Surrogate-model predictions for materials that may not exist (not simulated directly)

Mg11YZn(110) slab (C2/m, No. 12) / ML-r2SCAN / vacuum work function 3.62 eV
Ir2Sr2ZnGa2 (C2/m) / ML-r2SCAN / G-modulus 25.8 GPa
ZrBi/GaN(0001) Schottky contact / ML-r2SCAN with HSE06 band edges (remark: this method failed a lab check) / ΦBn 0.55 eV
Cu4Ni9O4Rh2Se24 (P63/mmc, No. 194) / ML-r2SCAN / electron-phonon resistivity at 300 K 124 uOhm cm
Cd2SiTe4Zn (I-42m, No. 121) / ML-r2SCAN / high-frequency dielectric constant 8.8
F6GeKRb (Pnma, No. 62) / ML-r2SCAN / predicted Eg 7.10 eV
Al0.3125Ga0.6875As/In0.375Ga0.625P on GaAs(001) / ML-HSE06 + spin-orbit coupling (remark: this method failed a lab check) / valence band step from In0.375Ga0.625P to Al0.3125Ga0.6875As 0.26 eV
BaSi on InAlP2(110) / ML-r2SCAN / energy per unit interface area -0.41 J/m^2
Ag2BFO2(310) slab (Cmcm, No. 63), from the bulk band edges / ML-HSE06 / VBM depth below vacuum 6.80 eV
Cl6KPb2Tl (R3, No. 146) / ML-r2SCAN+rVV10 / effective hole mass 1.02 m_0
ordered MgGe0.5Si0.5As2 (I-4, No. 82), As vacancy / ML-DD-RSH-CAM (remark: further charges may be stable) / (0/−1) CTL above the VBM 1.05 eV
Li4Ag4In (P-3m1), (11-20) surface / ML-r2SCAN / surface energy γ 0.75 J/m^2
NiAl(110)/monolayer ZrS2 contact / ML-r2SCAN+rVV10 with HSE06 band edges (remark: this method failed a lab check) / ΦBn 0.39 eV
Li2Te(111) on a La2SiO5(100) substrate / ML-r2SCAN+rVV10 (remark: this method failed a lab check) / ideal work of separation (W_sep) 0.94 J/m^2
Al5GeK3Li2N4O6 (P3m1, No. 156) / ML-HSE06 / predicted Eg 3.98 eV
Cu3S2Se2Ta (Pmn21, No. 31) / ML-r2SCAN / predicted Eg 1.64 eV